| Crystal | Theory | Remark | Result |
|---|---|---|---|
| Si3Mo on amorphous HfO2 with 2 O/nm² between them | ML-r2SCAN | a learned potential made the glass | unrelaxed W$_{sep}$ 2.46 J m⁻² |
| Ti(0001) contact to single-layer MoS$_2$ | ML-r2SCAN+rVV10 with HSE06 band edges | this method failed a lab check | Schottky barrier height for electrons 0.88 eV |